Rough figures, taken from calculations and perturbed at random.

Turning to InP/In0.75Al0.25As0.3125P0.6875 on InP(001), the approximate HSE06 + spin-orbit coupling hole barrier from the first layer into the second amounts to -0.11 eV.
The approximate HSE06 + spin-orbit coupling hole barrier from the first layer into the second for the CdSe–GaSb heterointerface grown on GaSb(110) is -1.4 eV.
Estimated hole barrier from the first layer into the second for the In0.3125Ga0.6875As–GaP0.5625Sb0.4375 heterointerface grown on In0.3125Ga0.6875As(001) (approximate HSE06 + spin-orbit coupling): about -0.22 eV.
We consider the In0.875Al0.125As0.3125P0.6875–In0.6875Ga0.3125As0.5P0.5 heterointerface grown on InP(001), for which the approximate HSE06 + spin-orbit coupling hole barrier from the first layer into the second is -0.5 eV.
Question: For the In0.25Al0.625Ga0.125N–GaN heterointerface grown on ZnO(0001) (remark: this method failed a lab check: barrier for holes), what is the hole barrier from the first layer into the second in approximate HSE06 + spin-orbit coupling? Answer: -0.14 eV.
The approximate dielectric-dependent hybrid + spin-orbit coupling result for the hole barrier from the first layer into the second of the SrHfO3–PbZr0.75Hf0.25O3 heterointerface grown on PbZr0.75Hf0.25O3(001) is -1.25 eV.
If approximate HSE06 + spin-orbit coupling is used for the AlAs0.375Sb0.625–AlSb heterointerface grown on GaSb(001), the resulting hole barrier from the first layer into the second is -0.19 eV.
The approximate dielectric-dependent hybrid + spin-orbit coupling number for the hole barrier from the first layer into the second of the β-Al0.25In0.25Ga1.5O3–β-AlGaO3 heterointerface grown on β-Ga2O3(010) (remark: this method failed a lab check: barrier for holes) is 0.0 eV.
We consider the Al0.5Ga0.5N–GaN heterointerface grown on Al0.5Ga0.5N(0001) (remark: this method failed a lab check: barrier for holes), for which the approximate HSE06 + spin-orbit coupling hole barrier from the first layer into the second is about -0.5 eV.
The table lists the approximate HSE06 + spin-orbit coupling hole barrier from the first layer into the second for the InP–In0.1875Al0.5625Ga0.25As heterointerface grown on InP(001) as about -0.28 eV.
Checked the approximate HSE06 + spin-orbit coupling hole barrier from the first layer into the second for the In0.0625Al0.9375As–AlAs0.1875P0.8125 heterointerface grown on GaAs(001) and got about 0.15 eV.
Method: approximate HSE06 + spin-orbit coupling; property: hole barrier from the first layer into the second; structure: the InAs–Al0.5625Ga0.4375As0.125Sb0.875 heterointerface grown on InAs(110); value: about -0.39 eV.
